Surrogate-model predictions

Within surrogate r2SCAN+rVV10, Cu (110) on top of Rb₂S (111) (remark: this method failed a lab check: work of separation) is found to have a work of separation of 0.5 J m-2.